Estimates from a network trained on simulations for known or invented materials (not first-principles results).

[an ML model of a dielectric-dependent hybrid + spin-orbit coupling] junction between LaSc0.25Al0.75O3 and Y0.5La0.5GaO3, strained to SrTiO3 (001) (remark: this method failed a lab check): ΔEv (LaAl0.75Sc0.25O3 relative to La0.5Y0.5GaO3) = 0.14 eV